Output of a DFT surrogate for materials that may not exist (not first-principles results)

compound, symmetry, system, theory, remark, result
BeSe, No. 186, -, ML-r²SCAN+rVV10 and r²SCAN, -, elastic tensor component C33 182 GPa
Sr16La8Sc3Ag6, C2/m, -, ML-DFT-r2SCAN, -, Poisson ratio 0.278
Ba2InF7, P21/c, -, ML-DFT-r2SCAN, -, frequency of the strongest IR mode 278 1/cm
Ca3Au2Zn2Cl4, No. 164, -, ML-DFT-HSE06, -, index of refraction (n) 2.36
Ba2NdBiO6, Fm-3m, -, ML-DFT-r2SCAN, -, transverse sound velocity 2.98 km/s
Ti2PdCu3Al2, No. 115, -, ML-DFT-r2SCAN, -, ε2 at 633 nm 13.0
Ba4Zr2Bi5P, F-43m, -, ML-DFT-r2SCAN, -, elastic tensor component C11 48 GPa
C12H12BiI3N2, No. 2, -, ML-r²SCAN+rVV10, -, density-of-states mass of conduction electrons 4.1 mₑ
K(110) on HfO2(100) (polar orthorhombic hafnia structure), -, -, ML-r²SCAN+rVV10, this method failed a lab check, work of adhesion (capped at twice the metal surface energy) 0.261 J/m^2
HfCo2Au, No. 123, -, ML-DFT-r2SCAN, -, largest principal value of ωp 3.27 eV
ZnAl2Te4, No. 3, -, ML-DFT-r2SCAN, -, elastic tensor component C66 26.1 GPa
PdCr2Te6, No. 162, -, ML-r²SCAN+rVV10, -, modulus of elasticity in tension 35.7 GPa
Zr8ScMo, No. 44, -, ML-DFT-r2SCAN, -, incompressibility K 90 GPa
C4H21NO6, P21/m, -, ML-r²SCAN+rVV10, -, modulus of elasticity in tension 19.0 GPa
Ra3AuO, No. 221, -, ML-DFT-r2SCAN, -, absorptive part of the interband relative permittivity at 0.75 eV 20.0
MgZnNi3O8, No. 11, 300 K, ML-r²SCAN+U, -, lattice part of the thermal conductivity along c 8.3 W/m·K